# Predictions of a model fitted to DFT (not simulated directly)

Compound	Symmetry	Case	Method	Remark	E_vac − E_VBM [eV]
LaNb3O9(2 0 -1) slab	C2/m	from the bulk band edges	ML-r2SCAN meta-GGA	-	7.15
K2Be2Si2S7(10-10) slab	P-31m	from the bulk band edges	ML-r2SCAN meta-GGA	-	5.04
Tl2SbF5(1 3 0) slab	Cmcm	from the bulk band edges	ML-r2SCAN+rVV10	-	6.22
TlH5P2O8	C2/c	(010) surface, from the bulk band edges	ML-r2SCAN meta-GGA	-	7.45
MnS(1 0 0) slab	F-43m	from the bulk band edges	ML-HSE06 hybrid DFT	-	7.66
CsPtAtO6	P312	(11-22) surface, from the bulk band edges	ML-HSE06 hybrid DFT	-	6.93
RbCuO(3 0 1) slab	I4/mmm	from the bulk band edges	ML-HSE06 hybrid DFT	-	3.59
Ca6Ti2ZnSe11(0 5 1) slab	Imm2	from the bulk band edges	ML-r2SCAN+rVV10	-	5.16
AgFeF4(0 4 1) slab	Cmcm	from the bulk band edges	ML-r2SCAN meta-GGA	-	6.98
Au8(AsO4)7(PO4)	C2	(1 0 0) facet, from the bulk band edges	ML-HSE06 hybrid DFT	-	8.99
Ba3NpTi2O9(0001) slab	P-3m1	from the bulk band edges	ML-r2SCAN+U	-	3.03
K2ZnTiSe4	I-42m	(101) surface, from the bulk band edges	ML-r2SCAN+rVV10	-	5.00
GaScO3(1 1 4) slab	I-4	from the bulk band edges	ML-HSE06 hybrid DFT	-	7.98
Ca2V2O7(1 1 0) slab	C2/m	from the bulk band edges	ML-HSE06 hybrid DFT	-	7.99
Ti3Cl7(0 0 1) slab	C2/c	from the bulk band edges	ML-r2SCAN+U	-	5.06
chalcopyrite MgGeAs2(1 0 1) slab	-	from the bulk band edges	ML-HSE06 hybrid DFT	-	4.74
RaMgMnPd2O5	P-1	(001) surface, from the bulk band edges	ML-HSE06 hybrid DFT	-	2.47
NaMgScWN4(1 1 -3) slab	Pc	from the bulk band edges	ML-HSE06 hybrid DFT	-	4.97
K3LaMgHgCl8(1 1 2) slab	Cmcm	from the bulk band edges	ML-HSE06 hybrid DFT	-	5.94
SnP2O3F8(0 1 -1) slab	P-1	from the bulk band edges	ML-r2SCAN+rVV10	-	9.50
TiPtSn(1 0 0) slab	F-43m	from the bulk band edges	ML-r2SCAN meta-GGA	-	4.74
RbSmMo2O8(1 1 0) slab	C2/m	from the bulk band edges	ML-HSE06 hybrid DFT	4f levels left out	7.59
ordered SnSe0.75S0.25(1 -1 2) slab	P-1	from the bulk band edges	ML-HSE06 hybrid DFT	-	4.99
KBi2Br7	P-1	(010) surface, from the bulk band edges	ML-HSE06 hybrid DFT	-	7.33